Estimates for ideal, clean interfaces

| Compound | Theory | Remark | Result |
|---|---|---|---|
| Pm-3m SrTiO3(100) on Fm-3m CaTe(100) | ML-r2SCAN+rVV10 | - | work of separation per unit area 0.72 J/m2 |
| LaMg(110) [Pm-3m] on a CoSi(100) [P213] substrate | ML-r2SCAN+rVV10 | - | work of separation per unit area 2.81 J/m2 |
| Al(100) [Fm-3m] on a Mo2N(001) [I41/amd] substrate | ML-r2SCAN+rVV10 | - | work of separation per unit area 2.84 J/m2 |
| Pt(100) [Fm-3m] on a ZnS(110) [F-43m] substrate | ML-r2SCAN+rVV10 | this method failed a lab check: work of separation | work of separation per unit area 1.94 J/m2 |
| Fm-3m Au(100) on C2/m Ni3Sn4(20-1) | ML-r2SCAN+rVV10 | - | work of separation per unit area 2.21 J/m2 |
| Na(110)/SrO(001) | ML-r2SCAN+rVV10 | this method failed a lab check: a work of adhesion's change between two substrates | interface separation energy 0.37 J/m2 |
| I4/mcm W2B(101) on Fd-3m Bi2Ru2O7(111) | ML-r2SCAN+rVV10 | - | work of separation per unit area 3.68 J/m2 |
| Fd-3m NdPt2(110) on F-43m SiGe(110) | ML-r2SCAN+rVV10 | this method failed a lab check: work of separation | work of separation per unit area 2.99 J/m2 |
| P4/nmm LaCuOSe(100) on R-3m KYS2(10-14) | ML-r2SCAN+rVV10 | - | work of separation per unit area 1.02 J/m2 |
| LaOCl(001) [P4/nmm] on a SrIn2P2(0001) [P63/mmc] substrate | ML-r2SCAN+rVV10 | - | work of separation per unit area 0.54 J/m2 |
| Al(100) [Fm-3m] on a ZnAs2(100) [P21/c] substrate | ML-r2SCAN+rVV10 | this method failed a lab check: work of separation | work of separation per unit area 0.91 J/m2 |
| Ba(110) on Ga-ended Ti2GaC(0001) (211 MAX structure) | ML-r2SCAN+rVV10 | this method has passed no lab check, and failed one on pairs that react | interface separation energy 1.87 J/m2 |